Estimated by a model fitted to DFT

Task: estimate the ML-predicted HSE06 result for Te on the Ge sublattice immediately neighbouring the N-on-Ge substitution in diamond-cubic Ge (space group Fd-3m).
Answer: pair binding energy at total charge +1 1.77 eV

Q: What does ML-estimated HSE06 give for one Sc atom in place of a host Hf atom as a nearest neighbour of interstitial K in polar orthorhombic HfO2 (remark: shallow levels aren't counted)?
A: The transition level above valence band (+1/0) is 0.54 eV.

Q: What does estimated HSE06 give for a nearest-neighbor pair of a vacancy on the sulfur site and potassium on the molybdenum site in bulk 2H-MoS2?
A: The binding energy, neutral complex from neutral partners is 1.92 eV.

Q: What does surrogate HSE06 give for a complex of substitutional silver on the zinc sublattice and potassium replacing a zinc atom in wurtzite ZnO?
A: The charge-neutral pair binding energy is 0.96 eV.

Task: estimate the ML-estimated HSE06 result for interstitially diffusing Pt with charge +2 in Cu2O (cuprite).
Answer: rate-limiting migration barrier 1.13 eV

Task: estimate the surrogate r2SCAN result for Sb_int [-1] in Si3N4 (β-phase).
Answer: migration barrier 0.31 eV

Q: What does ML-estimated HSE06 give for the Mg_La-Ta_La pair in hexagonal La2O3?
A: The binding energy, neutral complex from neutral partners is 4.03 eV.

Task: estimate the estimated HSE06 result for migration of interstitial W in InGaAs2 (space group P-4m2) (ordered zinc-blende, charge +3).
Answer: diffusion barrier 1.41 eV

Task: estimate the ML-HSE06 result for the first-neighbour pair formed by Mg substituting for Ga and C on the Ga sublattice in monoclinic Ga2O3.
Answer: reaction energy gain for C_Ga(+1) + Mg_Ga(0) → C_Ga–Mg_Ga(+1) 0.91 eV

Q: What does ML-estimated HSE06 give for the Cu_Ga-Ge_Ga pair in wurtzite GaN (space group P63mc) (remark: shallow levels aren't counted)?
A: The ε(0/-1) referenced to the valence band edge is 1.34 eV.

Q: What does ML-predicted HSE06 give for Se on the O sublattice with Ge on the Si sublattice as its nearest neighbour in α-quartz SiO2?
A: The pair binding energy at total charge 0 is 0.53 eV.

Task: estimate the estimated HSE06 result for Ba replacing a B atom next to Te replacing an As atom in cubic BAs.
Answer: binding energy associated with Ba_B(0) + Te_As(+1) → Ba_B–Te_As(+1) 0.41 eV

Q: What does ML-HSE06 give for Ca on Al's site next to Na on Al's site in wurtzite AlN?
A: The binding energy evaluated at the valence band's top is 0.4 eV.

Task: estimate the estimated HSE06 result for the Al_In-Sr_In pair in zinc-blende InP (remark: shallow levels aren't counted).
Answer: +1/-1 level, VBM-referenced 0.11 eV

Q: What does ML-HSE06 give for a nearest-neighbor pair of titanium on the zinc site and carbon replacing a sulfur atom in zinc-blende ZnS (remark: shallow levels aren't counted)?
A: The thermodynamic 0/-1 level above the valence band is 2.27 eV.

Task: estimate the ML-HSE06 result for the nearest-neighbour pair of one Mn atom in place of a host Zr atom and C substituting for Hf in Hf0.5Zr0.5O2 in hafnia's polar orthorhombic form, with Hf and Zr in alternate (001) planes (remark: shallow levels aren't counted).
Answer: E_C − ε(-5/-7) 0.1 eV